Estimates, from a fitted model

# ML-estimated band-gap energy [eV]; ML-estimated formation enthalpy [eV per atom]; ML-estimated static dielectric constant; ML-estimated thermal conductivity κ [W/(m K)]
RbNaCO3 | 5.9, -1.97, 7.2, 1.12
Ba₀.₉Zn₀.₁S | 3.4, -2.27, 12.2, 1.57
As₃Na₃Nb₂O₁₁ | 3.3, -2.12, 13.6, 1.41
AgHf2(VO4)3 | 2.5, -2.68, 14.4, 2.18
Rb₃ScSe₃ | 2.5, -1.59, 8.3, 0.87
AsCeOSe₂ | 0.8, -1.74, 29.0, 0.87
Mn₁.₇₂₉₆Cu₀.₁₁₀₄Al₀.₃₂Ge₀.₈₄S₄ (Pnma) | 2.3, -0.86, 11.9, 1.77
NaIn₀.₉Al₀.₁S₂ (I4̄2d) | 3.0, -1.09, 9.7, 2.05
Cu₀.₀₃Sn₁.₉₇WO₅ | 2.5, -1.80, 25.2, 2.18
Ba₂Cu₃Cl₁.₂Br₀.₈O₄ | 1.6, -1.78, 8.8, 2.83
TbNd2O6 | 4.3, -3.43, 18.8, 2.28
Ag₀.₀₂₁Cu₀.₃₉₉Sb₂Se₃ | 0.9, -0.25, 50, 0.91
Lu₀.₈₉Yb₀.₁₁VO₄ (I4₁/amd) | 3.8, -3.15, 10.6, 7.0
AgCuSbSe3 | 0.66, -0.21, 22.0, 0.51
BaY1.95Ho0.05NiO5 | 2.3, -3.10, 21.0, 2.51
F₁₃O₁₆Sb₉Zr₃ | 4.0, -2.45, 21.5, 1.56
Dy(SbSe2)2 | 0.75, -0.85, 52, 0.81
Al₂O₅Zr | 5.9, -3.57, 11.5, 7.1
AsCdLaTe | 0.9, -1.14, 21.6, 1.46
AsIrSn | 0.49, -0.44, 26.9, 8.8
CuS₂Si | 2.8, -0.63, 8.6, 2.71
Ba₀.₅₂Eu₀.₀₀₁Cl₁.₄₇₉I | 2.6, -1.60, 6.9, 0.56
Rb2Nb2ZnI14 | 1.3, -0.78, 8.7, 0.450
CaLa4Ti4S15 | 1.2, -1.96, 44.2, 0.72
Nd3Bi2SeS (C2/m) | 0.43, -1.61, 22.2, 2.69
Bi1.84Au0.16SeI2O11 | 3.2, -0.77, 18.7, 1.03
Cs2Hg3Pb2S8 | 2.0, -0.55, 14.5, 0.453
H₂O₁₃Zr₆ | 5.1, -3.41, 20.2, 3.25
Ga₁.₅₂Fe₀.₄₈O₃ | 2.8, -2.09, 14.6, 8.2
KEuAsO4 | 2.6, -2.46, 10.3, 3.28
BaPr₂Se₄ | 2.1, -2.25, 17.1, 1.05
Cu₄La₃O₁₀Sm | 1.6, -2.49, 24.5, 2.24